Estimated by a model fitted to DFT

According to estimated HSE06, the Mn–F complex (MnB–FN) in hexagonal boron nitride has an Eb (positive means attraction) for neutral defects of 3.63 eV.